Approximate values: calculated results with some random noise added.

The VBO (PtTeSe − PtTeS) for a bilayer with PtTeS on top of PtTeSe (remark: this method failed a lab check: barrier for holes), according to approximate r2SCAN+rVV10 with HSE06 band edges, is about 0.72 eV.
Method: approximate DFT (r2SCAN); property: energy of segregation to the interface from within GaAs; structure: interfacial Zn occupying Al or Ga lattice sites in the AlAs/GaAs(001) heterostructure (sheet concentration of 1.56×10¹⁴ atoms/cm²); value: about 0.05 eV.
When interfacial B occupying Al or Ga lattice sites in the Al₀.₅Ga₀.₅As/GaAs(001) heterostructure (sheet concentration of 1.56×10¹⁴ atoms/cm²) is treated with approximate hybrid DFT (HSE06), the E(dopant in Al₀.₅Ga₀.₅As) − E(dopant in GaAs) is -0.03 eV.
Based on approximate r2SCAN with HSE06 band edges, the Schottky barrier Φp for ruthenium diboride on β-Ga₂O₃(100) (remark: this method failed its lab check) is estimated at about 3.99 eV.
Note on the Si-on-Si₀.₇₅Ge₀.₂₅(001) heterojunction with Zn incorporated on an interfacial Ge or Si lattice site (sheet concentration of 1.66×10¹⁴ atoms/cm²) (remark: the alloy is an ordered stand-in): energy relative to the main interface site (Ge site, third atomic layer of Si₀.₇₅Ge₀.₂₅) with approximate DFT (r2SCAN) is 0.14 eV.
What does approximate DFT (r2SCAN) give for the migration energy for two-dimensional diffusion in the (1 0 0) plane of S migration by the interstitial mechanism in HfO2 (P21/c, monoclinic, charge +2)? about 2.5 eV.
For ZrNi on InAlAs₂(001) (remark: this method failed its lab check), we find the approximate r2SCAN with HSE06 band edges Schottky barrier Φp to be 1.55 eV.
Result for the Si/amorphous Ti₀.₅₀Si₀.₅₀ interface (sample 11) with P in place of Si at site 1 of layer 2 (neighboring atoms: 1 Ti and 4 Si), approximate HSE06+SOC level, E_seg relative to the bulk: about -0.44 eV.
For the pairing energy (neutral pair from neutral constituents, positive = bound) of a complex of arsenic at the nitrogen position and aluminum at the gallium position (As_N–Al_Ga) in GaN, approximate hybrid DFT (HSE06) yields -0.25 eV.
In approximate DFT (r2SCAN), the energy change on moving the impurity from the main interface site to a lattice site in the fifth silicon atomic layer associated with a substitutional Zn impurity (Ge or Si site) at the Si₀.₇₅Ge₀.₂₅-on-Si(110) interface (sheet concentration of 1.19×10¹⁴ atoms/cm²) (remark: the alloy is an ordered stand-in) is about 0.2 eV.
